A fitted model's guesses (not simulated directly).

We ran ML-r²SCAN on tantalum platinum phosphide (Ta2Pt3P) (P6_3/mmc, hexagonal) and found that its ρ_calc is 17.5 g/cm3. When intermetallic La3Ni2Ir4 (P-1, triclinic) is calculated with ML-r²SCAN, the ρ_calc is 12.9 g/cm3. We ran ML-r2SCAN+rVV10 on Cs6Ga12Ge13P4Sb5 (F-43m) and found that its ρ_calc is 5.42 g/cm3. We ran ML-r2SCAN+rVV10 on beryllium tin bismuth phosphide (BeSnBi2P3) (C2, monoclinic) and found that its ρ_calc is 6.21 g/cm3. We ran ML-r2SCAN+rVV10 on Ti2O3Te (Pm, monoclinic) and found that its ρ_calc is 4.83 g/cm3. We ran ML-r²SCAN on intermetallic CaPd4Zn2 (Pm-3m, cubic) and found that its ρ_calc is 8.79 g/cm3. We ran ML-r2SCAN+rVV10 on francium rubidium yttrium chloride (Fr2RbYCl6) (Fm-3m, cubic) and found that its ρ_calc is 3.75 g/cm3. We ran ML-r2SCANh on iron tantalum vanadium oxide (FeTaVO6) (Cc, monoclinic) and found that its ρ_calc is 6.60 g/cm3. We ran ML-r²SCAN on La2RuCoGa4 (C2/m) and found that its ρ_calc is 7.69 g/cm3. We ran ML-r2SCAN+rVV10 on mercury nickel sulfide (HgNi2S3) (P-3m1, trigonal) and found that its ρ_calc is 6.98 g/cm3. When cerium technetium nitride (Ce3TcN6) (Cmc2_1, orthorhombic) is calculated with ML-r²SCAN, the ρ_calc is 6.76 g/cm3. We ran ML-r²SCAN on intermetallic ScRhCu2 (P4mm, tetragonal) and found that its ρ_calc is 8.08 g/cm3.